Estimates for ideal, clean interfaces

We ran estimated r2SCAN+rVV10 on CdGeAs₂(100) deposited on CrN(100) and found that its work of separation W_sep is 0.98 J/m2.
When ZrGe₂(010) deposited on Ir₃Si(001) is calculated with estimated r2SCAN+rVV10, the work of separation W_sep is 5.21 J/m2.
When Pa(101) deposited on Gd₂BiO₂(001) is calculated with estimated r2SCAN+rVV10, the work of separation W_sep is 3.16 J/m2.
When ZnO(10−10) (wurtzite type) with a Pt₃Sn(111) overlayer is calculated with estimated r2SCAN+rVV10 (remark: this method failed a lab check: a work of adhesion's change between two substrates), the work of separation W_sep is 1.43 J/m2.
We ran estimated r2SCAN+rVV10 on TmMg(100) deposited on Rb₂ZnCl₄(001) (remark: this method failed a lab check: work of separation) and found that its work of separation W_sep is 0.58 J/m2.
We ran estimated r2SCAN+rVV10 on YbIn(111) deposited on Nb(100) and found that its work of separation W_sep is 2.86 J/m2.
When Ni₂B(110) deposited on Pd₂Si(11-21) is calculated with estimated r2SCAN+rVV10, the work of separation W_sep is 3.8 J/m2.
We ran estimated r2SCAN+rVV10 on Cu₃Au(100) deposited on NdOBr(001) (remark: this method failed a lab check: work of separation) and found that its work of separation W_sep is 0.44 J/m2.
When NiMnSb(110) deposited on cubic CdSe(110) is calculated with estimated r2SCAN+rVV10 (remark: this method failed a lab check: work of separation), the work of separation W_sep is 1.35 J/m2.
We ran estimated r2SCAN+rVV10 on orthorhombic perovskite BaTiO₃(100) deposited on InS(100) and found that its work of separation W_sep is 0.64 J/m2.
When MoSi₂(001) deposited on Ga(001) is calculated with estimated r2SCAN+rVV10, the work of separation W_sep is 1.79 J/m2.
We ran estimated r2SCAN+rVV10 on Nb₃Au(110) deposited on Cu₂GeS₃(010) (remark: this method failed a lab check: work of separation) and found that its work of separation W_sep is 3.49 J/m2.